Machine-learning estimates, not calculations

m-hafnium oxide, (Ta_Hf + W_Hf) complex by ML-predicted DFT-HSE06 => E_bind (positive = bound) for (Ta_Hf–W_Hf)•• from Ta_Hf• + W_Hf• -0.12 eV
α-quartz silica, (C_O + Vac_Si) complex by estimated DFT-HSE06 => E_bind (positive = bound) for (C_O–Vac_Si)′′ from C_O× + Vac_Si′′ 5.29 eV
3C-silicon carbide (F4̄3m, cubic), (Al_Si + Nᵢ) complex by surrogate DFT-HSE06 => E_bind (positive = bound) for (Al_Si–Nᵢ)′ from Al_Si′ + Nᵢ× 0.3 eV
wurtzite AlN (P63mc), Y on Al's site next to interstitial vanadium (V, which isn't a vacancy) by ML-estimated DFT-HSE06 => E_bind (positive = bound) for (Y_Al–vanadiumᵢ)′ from Y_Al× + vanadiumᵢ′ 0.79 eV